According to ML-r2SCAN meta-GGA, Pd2Rh2Ir5 (space group C2/m) has a largest spin moment within a sphere of 0.39 μB. At the ML-r2SCAN meta-GGA level, FeSbIr10W4 (space group P-31m) shows a largest spin moment within a sphere of 3.18 μB.